# Properties predicted by machine learning for known or invented materials

1. melt-quenched amorphous Zr0.72Hf0.28O1.634N0.244: ML-r2SCAN+rVV10 (remark: a learned potential made the glass) Young modulus 147 GPa
2. melt-quenched amorphous 59WO3-31.7SrO-9.3Nb2O5 (mol%): ML-r2SCAN+rVV10 (remark: a learned potential made the glass) Young modulus 39.9 GPa